Estimates from a network trained on simulations for materials that may not exist (not simulated directly):

With ML-DFT-r2SCAN, we obtain for PtMo in contact with amorphous HfSiO4 (remark: a learned potential made the glass) a work of separation with slabs frozen at the interface geometry of 1.4 J m-2.

With ML-DFT-r2SCAN, we obtain for Zr2Sc3V25B40 in P1, triclinic a room-temperature resistivity of 24 micro-ohm cm.

With ML-DFT-r2SCAN, we obtain for AgAlSn2As4 in I-4, tetragonal a formation energy per atom of -0.2 eV atom⁻¹.

With ML-r2SCANh, we obtain for H7WC10O5 in P21/m a static dielectric constant of 4.5.

Calculations on a Ni3VY6(110) slab in C2, monoclinic with ML-DFT-r2SCAN yield a surface energy σ of 1.1 J m-2.

With ML-r2SCAN with hybrid band edges, we obtain for an amorphous Si0.8Y0.2O1.38N0.35/GaAs stack (remark: a learned potential made the glass; this method failed a lab check) a conduction band offset (barrier for electrons) of 3.0 eV.

With ML-DFT-r2SCAN, we obtain for Sr3I2O10 in P21, monoclinic a hole mass of 15 m_0.

With ML-DFT-r2SCAN, we obtain for a ThRhGa(10-11) slab in P-62m, hexagonal a surface energy σ of 1.4 J m-2.

Calculations on Ca3SbN in Pnma, orthorhombic (T = 300 K) with ML-DFT-r2SCAN yield an isotopically pure κph of 3.2 W/m·K.

Calculations on N migration by the vacancy mechanism in InLaN2 in Pna21 (charge: -3, path: the easiest) with ML-HSE06 on a learned potential's paths yield an activation energy for migration of 1.1 eV.

With ML-HSE06 with spin–orbit coupling, we obtain for AlAs/In0.5625Ga0.4375As0.8125P0.1875 on In0.75Al0.25As(001) (remark: this method failed a lab check) a CBO (In0.5625Ga0.4375As0.8125P0.1875 − AlAs) of -0.6 eV.

Calculations on Hg2W2O7 in Fd-3m, cubic with ML-DFT-r2SCAN yield an effective mass of electrons of 0.4 m_0.

With ML-DFT-r2SCAN, we obtain for Y2CoSi3 in Fmmm, orthorhombic a plasma frequency of 2.2 eV.

Calculations on the tetragonal AgAlSe2(101)/cubic CuI(100) heterointerface, fit 2 with ML-r2SCAN+rVV10 with HSE06 band edges yield a VBO (AgAlSe2 − CuI) of -0.8 eV.

With ML-r2SCAN+U, we obtain for a Sn2Pa4O11(10-1) slab in C2/c, monoclinic an IP of 4.1 eV.

Calculations on GaSrNi10 in Pmmm, orthorhombic with ML-DFT-r2SCAN yield a formation energy per atom of 0.0 eV atom⁻¹.

With ML-DFT-r2SCAN, we obtain for Y4MgIn3 in I4/mmm, tetragonal a room-temperature resistivity of 44 micro-ohm cm.

With ML-r2SCAN+rVV10 with HSE06 band edges, we obtain for the monoclinic LaTaO4(100)/cubic GeTe(110) heterointerface a VBO (LaTaO4 − GeTe) of -3.8 eV.

Calculations on the junction between SrHf0.5Ti0.5O3 and KTa0.5Sb0.5O3 on a (001) NdScO3 substrate with an ML model of a dielectric-dependent hybrid with spin–orbit coupling (remark: this method failed a lab check) yield a VBO (SrHf0.5Ti0.5O3 − KTa0.5Sb0.5O3) of 0.3 eV.

With an ML model of a dielectric-dependent hybrid with spin–orbit coupling, we obtain for the junction between YGaO3 and PbTiO3 on a (001) GdScO3 substrate (remark: this method failed a lab check) a VBO (YGaO3 − PbTiO3) of -1.2 eV.

With ML-r2SCAN+rVV10, we obtain for CaBe2ZnSn2O6 in C2/m, monoclinic a predicted VBM–CBM gap of 1.9 eV.

Calculations on CoSnNbO6 in P-31m, trigonal with ML-r2SCAN+U yield a shear elastic modulus of 118 GPa.

Calculations on BiAs2PdRh2Au2 in Fm-3m, cubic with ML-DFT-PBEsol yield a room-temperature resistivity of 40 micro-ohm cm.

With an ML model of the study of a defect (r2SCAN, against HSE06's band edges), we obtain for H in an interstitial position in SrMg2O3 in Immm, orthorhombic (remark: further charges may be stable) a defect formation energy E_f (EF at midgap, most favorable chemical potentials) of 1.3 eV.

Calculations on the junction between β-AlGaO3 and β-Al0.5In0.5GaO3 on a (−201) β-Al1.5In0.5O3 substrate with an ML model of a dielectric-dependent hybrid with spin–orbit coupling (remark: this method failed a lab check) yield a CBO (β-Al0.5In0.5GaO3 − β-AlGaO3) of -0.7 eV.

With ML-r2SCAN+rVV10, we obtain for P16H11ClO2 in P-1, triclinic an effective mass of electrons of 3 m_0.

With ML-DFT-r2SCAN, we obtain for a dilute Zn solute in Cu in Fm-3m a solution energy relative to the elemental solute of -0.3 eV.

With ML-DFT-r2SCAN, we obtain for MnCoNiAl in Pmmm a bulk modulus K of 172 GPa.

With ML-DFT-r2SCAN, we obtain for a Sr12Sb4Pd2Pt3Rh3(2-10) slab in P-1, triclinic a work function Φ of 2.8 eV.

Calculations on Im-3m Ta(100) on P4/nmm BiOF(001) with ML-r2SCAN+rVV10 with HSE06 band edges (remark: this method failed a lab check) yield an n-type Schottky barrier of 0.6 eV.

With ML-r2SCAN+rVV10, we obtain for Cs3PmS3 in P21/m, monoclinic (remark: 4f levels left out) a predicted VBM–CBM gap of 2.4 eV.

With ML-DFT-r2SCAN, we obtain for a KZnScTe3(130) slab in Cmcm, orthorhombic a surface energy σ of 0.3 J m-2.